Machine-learning estimates, not calculations

When SiO$_2$ (001) [P4$_3$2$_1$2] with a tetragonal CaHBr (001) overlayer is calculated with estimated r2SCAN+rVV10, the work per unit area to separate the interface into two free surfaces is 0.61 J m⁻².

We ran estimated r2SCAN+rVV10 on cubic ZnTe (111)A with a rhombohedral Bi$_2$Se$_3$ (0001) overlayer and found that its work per unit area to separate the interface into two free surfaces is 0.4 J m⁻².

When cubic BP (110) with a trigonal SiTe$_2$ (01$\bar{1}$1) overlayer is calculated with estimated r2SCAN+rVV10 (remark: this method failed a lab check: work of separation), the work per unit area to separate the interface into two free surfaces is 0.88 J m⁻².

When tetragonal Mo$_2$B (211) with a tetragonal FePt (100) overlayer is calculated with estimated r2SCAN+rVV10, the work per unit area to separate the interface into two free surfaces is 4.83 J m⁻².

When monoclinic Ag$_2$ZnSiS$_4$ (010) with an orthorhombic Ag$_3$PS$_4$ (010) overlayer is calculated with estimated r2SCAN+rVV10, the work per unit area to separate the interface into two free surfaces is 0.67 J m⁻².

We ran estimated r2SCAN+rVV10 on WO$_2$ (100) (tugarinovite structure) with a Ce (001) overlayer (remark: this method has passed no lab check, and failed one on pairs that react) and found that its reversible work per unit area to separate the interface into two free surfaces is 2.7 J m⁻².

When Y-terminated YB$_2$ (0001) (aluminium diboride structure) with a CuPd (110) overlayer is calculated with estimated r2SCAN+rVV10 (remark: this method has passed no lab check, and failed one on pairs that react), the reversible work per unit area to separate the interface into two free surfaces is 3.64 J m⁻².

When rhombohedral MoS$_2$ (0001) with a tetragonal CuInS$_2$ (101) overlayer is calculated with estimated r2SCAN+rVV10, the work per unit area to separate the interface into two free surfaces is 0.26 J m⁻².

We ran estimated r2SCAN+rVV10 on Pm-3m MgAu(111) on Fm-3m HfO2(111) (remark: this method failed a lab check: work of separation) and found that its work per unit area to separate the interface into two free surfaces is 1.01 J m⁻².

We ran estimated r2SCAN+rVV10 on Pm-3m TiRu(110) on F-43m TaRuSb(110) (remark: this method failed a lab check: work of separation) and found that its work per unit area to separate the interface into two free surfaces is 4.75 J m⁻².

We ran estimated r2SCAN+rVV10 on hexagonal Tc (0001) with a tetragonal YB$_4$ (100) overlayer and found that its work per unit area to separate the interface into two free surfaces is 3.13 J m⁻².

We ran estimated r2SCAN+rVV10 on tetragonal CuAlTe$_2$ (001) with a trigonal Ta$_2$C (01$\bar{1}$1) overlayer (remark: this method failed a lab check: work of separation) and found that its work per unit area to separate the interface into two free surfaces is 1.81 J m⁻².